Estimated by a model fitted to DFT

Calculations on P42/mnm MoO2(001) on P213 RuSi(100) with surrogate r²SCAN+rVV10 (remark: this method failed a lab check: work of separation) yield a work of interfacial separation of 2.61 J/m². Calculations on fcc Rh (111)/cubic ScAuSn (100) with surrogate r²SCAN+rVV10 (remark: this method failed a lab check: work of separation) yield a work of interfacial separation of 3.61 J/m². With surrogate r²SCAN+rVV10, we obtain for cubic BaNbO3 (110)/orthorhombic SrSnO3 (001) (remark: this method failed a lab check: work of separation) a work of interfacial separation of 3.29 J/m². With surrogate r²SCAN+rVV10, we obtain for P63/m Si3N4(0001) on R-3 BiI3(0001) a work of interfacial separation of 0.75 J/m². With surrogate r²SCAN+rVV10, we obtain for Pm-3n Mo3Ga(100) on Im-3m Ta(100) a work of interfacial separation of 4.91 J/m². Calculations on C15 ScNi2 (100)/orthorhombic P2O5 (100) with surrogate r²SCAN+rVV10 (remark: this method failed a lab check: work of separation) yield a work of interfacial separation of 0.93 J/m². With surrogate r²SCAN+rVV10, we obtain for Pt3Sn (111)/TaN-ended TaN (11−21) (ε-TaN type) (remark: this method has passed no lab check, and failed one on pairs that react) a work of separation (WoS) of 2.97 J/m². With surrogate r²SCAN+rVV10, we obtain for tetragonal Sn (101)/cubic TbNiSb (110) (remark: this method failed a lab check: work of separation) a work of interfacial separation of 1.49 J/m². With surrogate r²SCAN+rVV10, we obtain for cubic Mo3Ga (100)/cubic FeNi3 (100) a work of interfacial separation of 5.18 J/m². With surrogate r²SCAN+rVV10, we obtain for Pm-3m TmMg(100) on P6/mmm Li3N(10-10) (remark: this method failed a lab check: work of separation) a work of interfacial separation of 1.76 J/m². With surrogate r²SCAN+rVV10, we obtain for Fddd TiGe2(111) on I4/mmm Gd2BiO2(101) a work of interfacial separation of 1.19 J/m². With surrogate r²SCAN+rVV10, we obtain for tetragonal MoSi2 (001)/cubic InSb (110) (remark: this method failed a lab check: work of separation) a work of interfacial separation of 1.2 J/m². Calculations on tetragonal ZrS (001)/tetragonal BaSrTi2O6 (110) [perovskite (100)] with surrogate r²SCAN+rVV10 (remark: this method failed a lab check: work of separation) yield a work of interfacial separation of 0.77 J/m². With surrogate r²SCAN+rVV10, we obtain for body-centered tetragonal In (101)/C15 MgCu2 (100) a work of interfacial separation of 2.04 J/m². With surrogate r²SCAN+rVV10, we obtain for tetragonal Nb5Te4 (100)/tetragonal Hf3Si2 (110) a work of interfacial separation of 2.72 J/m². Calculations on cubic TiRu (111)/hexagonal WSe2 (0001) with surrogate r²SCAN+rVV10 (remark: this method failed a lab check: work of separation) yield a work of interfacial separation of 1.32 J/m². Calculations on tetragonal Hf5Te4 (110)/monoclinic HgCdO2 (100) with surrogate r²SCAN+rVV10 (remark: this method failed a lab check: work of separation) yield a work of interfacial separation of 1.66 J/m². Calculations on hexagonal Ti2AlC (0001)/hexagonal Sc2O2S (0001) with surrogate r²SCAN+rVV10 (remark: this method failed a lab check: work of separation) yield a work of interfacial separation of 2.25 J/m². Calculations on P63/mmc NbSe2(0001) on P63mc InN(0001)A with surrogate r²SCAN+rVV10 (remark: this method failed a lab check: work of separation) yield a work of interfacial separation of 1.29 J/m². With surrogate r²SCAN+rVV10, we obtain for MAX-phase Zr2InN (0001)/tetragonal Mo5Ge3 (110) a work of interfacial separation of 3.81 J/m². With surrogate r²SCAN+rVV10, we obtain for Hf (0001)/B-ended aluminium diboride-type VB2 (0001) (remark: this method has passed no lab check, and failed one on pairs that react) a work of separation (WoS) of 7.3 J/m². With surrogate r²SCAN+rVV10, we obtain for wurtzite-derived Mg2PN3 (100)/rock-salt LiH (100) a work of interfacial separation of 0.6 J/m². With surrogate r²SCAN+rVV10, we obtain for Fm-3m Co2MnGe(110) on P6/mmm YbSi2(10-11) a work of interfacial separation of 2.96 J/m². Calculations on tetragonal Hf2Si (211)/rhombohedral RbLuSe2 (0001) with surrogate r²SCAN+rVV10 (remark: this method failed a lab check: work of separation) yield a work of interfacial separation of 0.32 J/m².